At the ML-r2SCAN+rVV10 with HSE06 band edges level, monolayer arsenene/CoSi2(111) (remark: this method failed a lab check) shows an electron barrier height of 0.8 eV.
According to ML-r2SCAN meta-GGA, the (211) surface of Hf4GeMg (P4/nbm) has a γ_surf of 1.8 J/m².
At the ML-r2SCAN+rVV10 with HSE06 band edges level, monolayer Bi2Se3/NbC(100) (remark: this method failed a lab check) shows an electron barrier height of -0.9 eV.
According to ML-r2SCAN meta-GGA, K2TcN3 (Cmcm) has a ΔHf of -0.4 eV atom⁻¹.
At the ML-r2SCAN meta-GGA level, CsAs (P2_12_12_1) shows an ion-clamped dielectric constant of 6.3.
According to ML-HSE06 hybrid DFT, the hydrogen interstitial in PaS3 (P2_1/m) (remark: further charges may be stable) has a (+1/0) donor level above the valence band of 1.1 eV.
At the ML model of the study of adsorption in HSE06 (starting from r2SCAN's structures) level, Ba3Sr2Y2S8(010) surface (Pca2_1) shows a CO adsorption energy (HSE06) of -0.4 eV.
At the ML-r2SCAN and r2SCAN+rVV10 level, CsGe7P15 (R3m) shows a static dielectric constant κ of 12.
At the ML-r2SCAN meta-GGA level, Al2HfN3 (P63mc) shows an average linear thermal expansion coefficient at 300 K of 5 ppm/°C.
According to ML-r2SCAN with HSE06's shift, a-Si0.45Te0.43Ta0.12O1.5N0.37 (remark: a learned potential made the glass; this method failed a lab check) has an estimated Tauc gap of 3.4 eV.
According to ML-r2SCAN+rVV10, CuAlS2(101) on GdScO3(001) (remark: this method failed a lab check) has an ideal work of separation of 1.7 J/m².
According to ML-HSE06 hybrid DFT, tungsten substituting for bismuth in ErBi2O4Cl (P4/mmm) (remark: further charges may be stable; 4f levels left out) has a (+1/0) donor level above the valence band of 2.3 eV.
At the ML-HSE06 + spin-orbit coupling level, the In0.3125Al0.4375Ga0.25N/Ga0.125Al0.875N heterojunction on a (0001) ZnO substrate (remark: this method failed a lab check) shows a conduction band discontinuity ΔEc (positive if higher in Al0.875Ga0.125N) of 1.4 eV.
According to ML-r2SCAN+rVV10, Ni2BiS2 in bilayer form (remark: this method failed a lab check) has a W_sep of 0.48 J/m².
According to ML-r2SCAN+rVV10, InTiAsO6 (P4_2nm) has a ΔHf of -2.2 eV atom⁻¹.
At the ML-r2SCAN meta-GGA level, a neutral missing hafnium atom in Hf4C2SeS (P-6m2) (Hf-rich) shows an E_form of 3.2 eV.